Ge1 Sb1 Se1 (P2221), Se_Sb defect
functional: ML-r2SCAN+rVV10 with HSE06 band edges
remark: further charges may be stable
(+1/0) level relative to the valence band maximum: 1.0 eV

taaffeite (Mg3BeAl8O16), N_O defect
functional: ML-hybrid DFT (HSE06)
remark: further charges may be stable
(+1/0) level relative to the valence band maximum: 1.0 eV

Cs2 P3 Rb3 Sn1 (P21/c), Ba_Rb defect
functional: ML-r2SCAN+rVV10 with HSE06 band edges
remark: further charges may be stable
(+1/0) level relative to the valence band maximum: 1.5 eV

C12H11ClN2O8 (C2/c), Br_O defect
functional: ML-hybrid DFT (HSE06)
remark: further charges may be stable
(+1/0) level relative to the valence band maximum: 1.8 eV

Al1 B2 Ca2 H13 (P21/c), Ca_i defect
functional: ML-hybrid DFT (HSE06)
remark: further charges may be stable
(+1/0) level relative to the valence band maximum: 4.8 eV

CNAS (Ca3Al3NbSi2O14), Cl_O defect
functional: ML-hybrid DFT (HSE06)
remark: further charges may be stable
(+1/0) level relative to the valence band maximum: 4.5 eV

cooperite (platinum(II) sulfide), H_i defect
functional: ML-r2SCAN with HSE06 band edges
remark: further charges may be stable
(+1/0) level relative to the valence band maximum: 1.6 eV

Ca2 O4 Ti1 (P4322), Ca_Ti defect
functional: ML-r2SCAN with HSE06 band edges
remark: further charges may be stable
(+1/0) level relative to the valence band maximum: 1.0 eV